These calculated values have been blurred a little, so none is exact

* monoclinic HfO2, nearest-neighbor pair of a N atom at an interstitial site and a N interstitial: approximate HSE06 (remark: N_i–N_i(+6) may not be converged; N_i can rearrange into a lower defect) binding energy at E_F = the host's own trapped hole's level -1.03 eV